# Approximate values from a learned model (not first-principles results)

ML-r²SCAN run on Y3Au4Ga2 (C2/m) finished: intensity reflection coefficient at 633 nm = 59 %
ML-r²SCAN run on LaIn3Fe2Co3Au2 (P-6m2) finished: intensity reflection coefficient at 633 nm = 58 %
ML-r²SCAN run on HfHg3Zn2 (P-3m1) finished: intensity reflection coefficient at 633 nm = 59 %
ML-r²SCAN run on GaNb2In2 (R-3m) finished: intensity reflection coefficient at 633 nm = 52 %
ML-r²SCAN run on Pr3Al2In2Ge4 (I222) finished: intensity reflection coefficient at 633 nm = 57 %
ML-r²SCAN run on CaAgGe (P4/nmm) finished: intensity reflection coefficient at 633 nm = 38 %
ML-r²SCAN run on NiIrPdGa (F-43m) finished: intensity reflection coefficient at 633 nm = 60 %
ML-r²SCAN+U run on Sr2CrHfO6 (Fm-3m) finished: intensity reflection coefficient at 633 nm = 12 %
ML-r²SCAN run on LaPt2GaCr (P4/nmm) finished: intensity reflection coefficient at 633 nm = 52 %
ML-r²SCAN run on GdHfRhRu (F-43m) finished: intensity reflection coefficient at 633 nm = 51 %
ML-r²SCAN run on Sc2Rh4ZnSn (R-3m) finished: intensity reflection coefficient at 633 nm = 52 %
ML-r²SCAN run on ZrPd2Pt5 (I4/mmm) finished: intensity reflection coefficient at 633 nm = 67 %
ML-r²SCAN run on La2Au3Mo2 (Cmcm) finished: intensity reflection coefficient at 633 nm = 57 %
ML-r²SCAN run on Gd25Mo3O48 (R-3) finished: intensity reflection coefficient at 633 nm = 13 %
ML-r²SCAN run on NbPtGa2 (Amm2) finished: intensity reflection coefficient at 633 nm = 53 %
ML-r²SCAN run on BaRhAu4 (Cmcm) finished: intensity reflection coefficient at 633 nm = 55 %
ML-r²SCAN run on CuSi2PdPtRh (P4mm) finished: intensity reflection coefficient at 633 nm = 53 %
ML-r²SCAN run on Ho2Cu4SnGe3 (P-4m2) finished: intensity reflection coefficient at 633 nm = 53 %
ML-r²SCAN run on CaTiSi (P4/nmm) finished: intensity reflection coefficient at 633 nm = 46 %
ML-r²SCAN run on Sr2Cu3BeAs4 (P-1) finished: intensity reflection coefficient at 633 nm = 32 %
ML-r²SCAN run on ScV2Cu (I4/mmm) finished: intensity reflection coefficient at 633 nm = 55 %
ML-r²SCAN run on Ca3Pt8Ga3 (C2/m) finished: intensity reflection coefficient at 633 nm = 56 %
ML-r²SCAN run on HfLaFePd (Pnma) finished: intensity reflection coefficient at 633 nm = 56 %
ML-r²SCAN run on ZrInAu2 (F-43m) finished: intensity reflection coefficient at 633 nm = 56 %